Crystal, Functional, Remark, CBO (SrHfO3 − La0.5Bi0.5Sc0.5In0.5O3) [eV]
La0.5Bi0.5Sc0.5In0.5O3/SrHfO3 (substrate: NaNbO3(001)), an ML model of a dielectric-dependent hybrid + spin-orbit coupling, this method failed a lab check, 1.15